# Learned estimates of DFT results for real and hypothetical materials

amorphous Ga40Al31La29 oxynitride with 8% N / ML-r²SCAN with HSE06's shift (remark: a learned potential made the glass; this method failed a lab check) / predicted optical band gap (Tauc): 4.41 eV
non-crystalline Zn0.41Ge0.33W0.26O1.85 / ML-r²SCAN with HSE06's shift (remark: a learned potential made the glass; this method failed a lab check) / predicted optical band gap (Tauc): 4.26 eV
non-crystalline Si0.51P0.25Al0.24O2 / ML-r²SCAN with HSE06's shift (remark: a learned potential made the glass; this method failed a lab check) / predicted optical band gap (Tauc): 7.29 eV
non-crystalline Sb0.67Si0.28As0.05 / ML-r²SCAN with HSE06's shift (remark: a learned potential made the glass; this method failed a lab check) / predicted optical band gap (Tauc): 0.36 eV
non-crystalline aluminum silicon boron oxynitride (Si/(Al+Si+B) = 0.25, B/(Al+Si+B) = 0.12, N/(N+O) = 0.47) / ML-r²SCAN with HSE06's shift (remark: a learned potential made the glass; this method failed a lab check) / predicted optical band gap (Tauc): 4.87 eV
non-crystalline Ge0.68As0.32 / ML-r²SCAN with HSE06's shift (remark: a learned potential made the glass; this method failed a lab check) / predicted optical band gap (Tauc): 0.49 eV
non-crystalline Sb0.45Se0.29S0.26 / ML-r²SCAN with HSE06's shift (remark: a learned potential made the glass; this method failed a lab check) / predicted optical band gap (Tauc): 1.30 eV
non-crystalline hafnium aluminum oxynitride (Al/(Hf+Al) = 0.05, N/(N+O) = 0.05) / ML-r²SCAN with HSE06's shift (remark: a learned potential made the glass; this method failed a lab check) / predicted optical band gap (Tauc): 4.70 eV